- Rb2CaBr4 [Pbam, no. 55], (001)-oriented surface: ML-r²SCAN surface energy γ 0.18 J/m2
- Ca2ScPO6 [P21/c, no. 14], T/K = 300: ML-r²SCAN k_L (no isotope scattering) 6.4 W/mK
- Al4Sb2Te2Se [Cc, no. 9]: ML-r²SCAN ε_elec from r2SCAN 7.96
- Al6IrO12 [R-3, no. 148], migration of the Al vacancy, ion charge: 3, path: the easiest: ML-r2SCAN on a learned potential's paths migration barrier 1.89 eV
- ZnS [F-43m], Pb on S's site, in the growth that favours it most: ML-r2SCAN with HSE06 band edges (remark: further charges may be stable) defect formation energy E^f for a mid-gap Fermi level 3.23 eV
- ZnTe/ZnSe0.4375Te0.5625 grown on Hg0.125Mg0.875Se(001): ML-HSE06 + spin-orbit coupling (remark: this method failed a lab check) valence-band offset (ZnTe minus ZnSe0.4375Te0.5625) 0.38 eV
- C15H12F2As4O [P-1, no. 2]: ML-r2SCAN+rVV10 electron effective mass 4.0 m_e
- Li5InSe4 [P212121]: ML-r²SCAN isotopically pure average lattice thermal conductivity at 300 K (r2SCAN, BTE) 1.49 W/mK
- TiCo3O6 [R-3, no. 148]: ML-r2SCAN+U shear modulus μ 98 GPa
- Mg6NiCu [Amm2], (111) surface: ML-r²SCAN surface energy γ 0.89 J/m2
- a-In0.57Al0.24Si0.19O1.595: ML-r2SCAN+rVV10 (remark: a learned potential made the glass) mass per unit volume 5.21 g/cm^3
- Rb3Na(CO3)2 [P-3m1, no. 164]: ML-r²SCAN estimated energy gap 3.90 eV
- Zn6MnO8 [Fm-3m, no. 225]: ML-r2SCAN+U electron effective mass 0.60 m_e
- Pd2Ga [Cmcm, no. 63]: ML-r²SCAN E_f -0.59 eV/atom
- RuB2 [P63/mmc, no. 194], (21-30)-oriented surface: ML-r2SCAN+rVV10 surface energy γ 3.01 J/m2
- CoCl2 homobilayer: ML-r2SCAN+rVV10 (remark: this method failed a lab check) work of separation 0.207 J/m2